Neural-network predictions.

formula & symmetry & functional & formation energy per atom [eV/atom] \\
\hline
orthorhombic VCdO3Cl & Pnma, orthorhombic & ML-r2SCANh & -2.07 \\